compound & symmetry & functional & sub-gap reflectivity R \\
\hline
FeAgMg$_2$O$_3$Se & P4/nmm & ML-HSE06 & 0.17 \\
SnRb$_2$S$_3$ & C2/m & ML-HSE06 & 0.09 \\
Pb$_5$S$_2$I$_6$ & C2/m & ML-r2SCAN and r2SCAN+rVV10 & 0.20 \\
Mg31NiS32 & I-42m & ML-HSE06 & 0.11 \\